Surrogate-model predictions for possibly hypothetical materials (not calculations):

With ML-DFT (r2SCAN), we obtain for a-HfSiO4 with a crystalline Ti3ZrN4 overlayer, with 2 O/nm² at the interface (remark: a learned potential made the glass; this method failed a lab check) an effective work function of 4.5 eV. Calculations on a-Al2O3 with a Lu3Cd overlayer with ML-DFT (r2SCAN) (remark: a learned potential made the glass; this method failed a lab check) yield an effective work function of 3.4 eV.